Pbcn W2C(010)/Pnma YCuS2(101); ML-r²SCAN+rVV10 (remark: this method failed a lab check); work of separation (WoS) 2.21 J/m2
V3PbSe19S in Cm, monoclinic, at 300 kelvin; ML-r²SCAN+rVV10; isotopically pure lattice thermal conductivity 0.61 W m⁻¹ K⁻¹
SrMnO(InO3) in Pnma, orthorhombic, (010) face, from the bulk band edges; ML-r²SCAN+U; ionization energy 4.51 eV
PbPSe2I in P21/m, monoclinic; ML-HSE06+D3; estimated bandgap energy 1.75 eV
Sr4Hf3Se10 in I4/mmm, tetragonal, V_Se, Δμ at the growth limit of lowest defect ΔHf; ML-r²SCAN with HSE06 band edges (remark: further charges may be stable); formation energy (EF = Eg/2) -0.50 eV
Li2BaSiO4 in Pnma, neutral O vacancy, O-rich; ML-DFT (r2SCAN); defect formation enthalpy ΔHf 6.21 eV
CeAmCoSnPo6S6 in C2/m, neutral Ce vacancy, Ce-rich; ML-DFT (r2SCAN); defect formation enthalpy ΔHf 6.76 eV
Ag2In2TeS3 in P63/mcm, hexagonal, V_In, Δμ at the growth limit of lowest defect ΔHf; ML-r²SCAN with HSE06 band edges (remark: further charges may be stable); formation energy (EF = Eg/2) 1.86 eV